Surrogate-model predictions

Calculations on Zr(10-10) [P63/mmc]/PbF2(111) [Fm-3m] with ML-estimated r2SCAN+rVV10 (remark: this method failed a lab check: work of separation) yield a work of separation of 2.46 J/m².

Calculations on V3Sn(100) [Pm-3n]/LaPb3(111) [Pm-3m] with ML-estimated r2SCAN+rVV10 yield a work of separation of 1.93 J/m².

Calculations on Gd2BiO2(001) [I4/mmm]/TbZn(100) [Pm-3m] with ML-estimated r2SCAN+rVV10 yield a work of separation of 2.61 J/m².

With ML-estimated r2SCAN+rVV10, we obtain for CaTiO3(001) [Pnma]/LaGaO3(001) [Pnma] a work of separation of 2.79 J/m².

With ML-estimated r2SCAN+rVV10, we obtain for MgB2(10-10) [P6/mmm]/ZrGeO4(112) [I41/a] (remark: this method failed a lab check: work of separation) a work of separation of 2.79 J/m².

Calculations on Zr2Ni(110) [I4/mcm]/SrMg(111) [Pm-3m] with ML-estimated r2SCAN+rVV10 yield a work of separation of 2.14 J/m².

With ML-estimated r2SCAN+rVV10, we obtain for Al(110) [Fm-3m]/Ga(111) [Cmce] a work of separation of 1.53 J/m².

Calculations on YPt3(111) [Pm-3m]/ScNi2(100) [Fd-3m] with ML-estimated r2SCAN+rVV10 yield a work of separation of 3.73 J/m².

Calculations on P63/mmc Cr2AlC(0001) on Fm-3m ZrN(100) with ML-estimated r2SCAN+rVV10 yield a work of separation of 2.85 J/m².

With ML-estimated r2SCAN+rVV10, we obtain for P63/m Nb3Se4(10-10) on P63/mmc Re(10-11) a work of separation of 2.3 J/m².

Calculations on TlSbTe2(0001) [R-3m]/AgScO2(01-12) [R-3m] with ML-estimated r2SCAN+rVV10 yield a work of separation of 0.32 J/m².

Calculations on NbN(100) [Fm-3m]/SrZrN2(10-14) [R-3m] with ML-estimated r2SCAN+rVV10 (remark: this method failed a lab check: work of separation) yield a work of separation of 1.19 J/m².